Machine-learning estimates, not calculations

1. rock-salt MgO, O_Mg-Y_Mg pair: ML-predicted HSE06 binding energy when E_F lies at the valence band's top -0.26 eV
2. wurtzite GaN, Sr on Ga's site next to a vacancy of N: ML-predicted HSE06 binding energy (positive if they attract) (Sr_Ga(-1) + v_N(+1) → Sr_Ga–v_N(0)) 1.68 eV
3. hexagonal La2O3 (P-3m1), C_La-In_La complex: ML-predicted HSE06 binding energy of the neutral pair 0.6 eV
4. m-ZrO2, indium at a zirconium site paired with nitrogen in place of one oxygen atom: ML-estimated HSE06 neutral complex dissociation energy 1.95 eV